Machine-learning estimates, not calculations

| crystal | functional | remark | work per unit area to separate the interface into two free surfaces [J m⁻²] |
|---|---|---|---|
| F-43m BAs(100) on Fm-3m SrS(100) | estimated r²SCAN+rVV10 | - | 0.37 |
| Fm-3m NiSi2(111) on P-31m Li2ZrF6(10-11) | estimated r²SCAN+rVV10 | this method failed a lab check: work of separation | 0.26 |
| Fdd2 Y3Ge5(010) on I4/mcm Co2B(110) | estimated r²SCAN+rVV10 | - | 3.69 |
| Pm-3m YbHg(111) with a P-31m Ta2N(0001) overlayer | estimated r²SCAN+rVV10 | - | 2.75 |
| Pnma SrCaGe(001) with a P6_3/mmc Pm(0001) overlayer | estimated r²SCAN+rVV10 | this method failed a lab check: work of separation | 1.4 |
| Fm-3m SrS(100) with a P-3m1 CaMg2N2(0001) overlayer | estimated r²SCAN+rVV10 | - | 0.56 |
| F-43m AlSb(110) on P3121 B2O3(01-11) | estimated r²SCAN+rVV10 | - | 0.21 |
| P42/nmc HfO2(100) on Fm-3m LaN(100) | estimated r²SCAN+rVV10 | - | 1.1 |